In place of calculations or measurements, all entries below give a machine-learned model's estimate of what the named method would yield. Some random noise has been added.

The binding energy (energy released on pairing) for neutral pair from neutral constituents that ML-estimated DFT-HSE06 assigns to a zinc atom occupying a gallium lattice site next to a hydrogen atom occupying an antimony lattice site in GaSb-I is 0.8 eV.
For a nickel substitutional on indium complexed with a vanadium substitutional on indium in CuAu-I ordered In0.5Ga0.5As (an ordered alloy), the complex binding energy for neutral pair from neutral constituents (energy cost of separating the pair) expected from ML-estimated DFT-HSE06 is 0.4 eV.
The value we adopt for the ML-estimated DFT-HSE06 pair binding energy (neutral defects, energy cost of separating the pair) of Nb on Si's site next to interstitial Na in HfSiO4 (I41/amd) is 0.58 eV.
What does ML-estimated DFT-HSE06 give for the complex binding energy (neutral pair from neutral constituents, positive means attraction) of the Ge–Cd complex (Ge_La–Cd_La) in hexagonal La2O3? about 3.9 eV.
In the case of an As-on-O substitution paired with an interstitial Ru atom in bromellite (BeO), the association energy (neutral pair from neutral constituents, positive = bound) from ML-estimated DFT-HSE06 is 5.7 eV.
ML-estimated DFT-HSE06 puts the binding energy (positive if they attract) (between neutral defects) for the O–Sc complex (O_N–Sc_Si) in β-Si3N4 at 5.5 eV.
In this work, the pairing energy for neutral defects (> 0 is attractive) for Co on W's site next to interstitial Sc in 2H-WSe2 (P63/mmc) at the ML-estimated DFT-HSE06 level is about 2.02 eV.
Method: ML-estimated DFT-HSE06; property: binding energy (positive if they attract) (between neutral defects); structure: a Ba–Cu defect pair (Ba_Al–Cuᵢ) in θ-Al₂O₃; value: about 5.31 eV.
